Estimated by a model fitted to DFT

MnSb (10$\bar{1}$0) [P6$_3$/mmc]/NbSe$_2$ (0001) [P6$_3$/mmc] by ML-estimated r²SCAN+rVV10 → ideal work of separation (W$_{sep}$) 0.6 J/m2
ScGe (111) [Cmcm]/LaSe (100) [Fm$\bar{3}$m] by ML-estimated r²SCAN+rVV10 → ideal work of separation (W$_{sep}$) 1.3 J/m2
SrSn (001) [Cmcm]/GaSb (100) [F$\bar{4}$3m] by ML-estimated r²SCAN+rVV10 (remark: this method failed a lab check: work of separation) → ideal work of separation (W$_{sep}$) 1.1 J/m2
Ti$_2$O (0001) [P$\bar{3}$m1]/Ba$_3$Nb$_2$O$_8$ (0001) [R$\bar{3}$m] by ML-estimated r²SCAN+rVV10 (remark: this method failed a lab check: work of separation) → ideal work of separation (W$_{sep}$) 0.5 J/m2
NiAl (110)/Si$_2$N$_2$O (010) stack by ML-estimated r²SCAN+rVV10 (remark: this method failed its lab check) → separation work 2 J/m2
TaN (100) [Fm$\bar{3}$m]/Zr$_9$S$_2$ (001) [I4$_1$/amd] by ML-estimated r²SCAN+rVV10 → ideal work of separation (W$_{sep}$) 3.4 J/m2
HfB$_2$ (10$\bar{1}$1) [P6/mmm]/Bi$_2$Te$_3$ (0001) [R$\bar{3}$m] by ML-estimated r²SCAN+rVV10 (remark: this method failed a lab check: work of separation) → ideal work of separation (W$_{sep}$) 1 J/m2
K$_2$Te (111) [Fm$\bar{3}$m]/BiO$_2$ (100) [C2/c] by ML-estimated r²SCAN+rVV10 → ideal work of separation (W$_{sep}$) 1 J/m2